- NaSr(FeF4)(SO4) (space group Pmmn), (120) surface: ML-r2SCAN meta-GGA surface energy 0.46 J/m²
- amorphous B68Mg28P4 oxide: ML-r2SCAN with HSE06's shift (remark: a learned potential made the glass; this method failed a lab check) estimated Tauc gap 7.09 eV
- amorphous Zr33Si32La24Ti11 oxide: ML-r2SCAN+rVV10 (remark: a learned potential made the glass) formation energy -3.45 eV/atom
- monoclinic K2MgZn2Si2H10 (space group C2/c, no. 15): ML-r2SCAN meta-GGA bulk modulus 20.3 GPa
- Fm-3m SrSe(100) on F-43m AlP(100): ML-r2SCAN+rVV10 with HSE06 band edges valence offset (film less substrate) -0.59 eV
- La3O4 (space group I-43d): ML-r2SCAN, quasi-harmonic to first order mean linear thermal expansion at 300 K by r2SCAN 13.2 10⁻⁶/K
- LaBi3Se6 (space group P21/m), interstitial H, in the growth that favours it most: ML-r2SCAN+rVV10 with HSE06 band edges (remark: further charges may be stable) formation energy with Fermi level in mid gap 1.35 eV
- Zr5NbC6 (space group C2/m), (131) surface: ML-r2SCAN meta-GGA surface energy 1.62 J/m²
- orthorhombic Hf5V2Fe5O16 (hafnium vanadium iron oxide) (space group P2221, no. 17): ML-HSE06 hybrid DFT electronic permittivity 4.74
- SiS2(010)/MoO3(100) heterostructure: ML-r2SCAN+rVV10 with HSE06 band edges valence offset (film less substrate) 2.20 eV
- Pd(001)/ThO2(110): ML-r2SCAN+rVV10 with HSE06 band edges electron barrier 3.66 eV
- Li3P(0001) deposited on Lu2Sn2O7(110): ML-r2SCAN+rVV10 (remark: this method failed a lab check) work of separation 1.36 J/m²
- monoclinic MnHfF6·4H2O (space group P21/c, no. 14): ML-r2SCAN+rVV10 and HSE06 static permittivity 6.27
- monolayer MoTe2 on TaC(100): ML-r2SCAN+rVV10 with HSE06 band edges (remark: this method failed a lab check) electron barrier 0.27 eV
- NiAl(110) on CaWO4(001) (scheelite structure): ML-r2SCAN+rVV10 with HSE06 band edges electron barrier 1.07 eV
- orthorhombic intermetallic La2Ag2Al3 (space group Cmcm, no. 63), (151) facet: ML-r2SCAN meta-GGA surface energy 1.09 J/m²
- Hg0.125Mg0.875S0.1875Se0.5Te0.3125/GaAs on GaSb(110): ML-HSE06 + SOC (remark: this method failed a lab check) hole barrier from the first layer into the second -1.25 eV
- monoclinic AlIn2H2Br4Cl (space group P21/c, no. 14): ML-r2SCAN+rVV10 mean electron mass 1.10 electron masses
- orthorhombic RhInO3 (rhodium indium oxide) (space group Pna21, no. 33): ML-r2SCAN meta-GGA electronic permittivity by r2SCAN 7.99
- BaAg2(011) deposited on RbYS2(10-14): ML-r2SCAN+rVV10 (remark: this method failed a lab check) work of separation 0.56 J/m²
- triclinic intermetallic Pt3Cd3Bi4 (space group P1, no. 1): ML-r2SCAN+rVV10 shear modulus 22.6 GPa
- rhombohedral Li3Mn3O8 (lithium manganese oxide) (space group R-3m, no. 166): ML-r2SCAN meta-GGA bulk modulus 122 GPa
- NaO(10-10)/rhombohedral Al2O3(0001) heterostructure: ML-r2SCAN+rVV10 with HSE06 band edges valence offset (film less substrate) 1.44 eV
- monoclinic Sr5Ge2N6 (space group C2/c, no. 15), substitutional O impurity at the N site (ON): ML-r2SCAN with HSE06 band edges (remark: further charges may be stable) transition level above valence band (+1/0) 2.40 eV